- trigonal K2NaBi3(CN)6 in P-31m, #162: ML-r2SCAN meta-GGA hole effective mass mp* 0.68 m0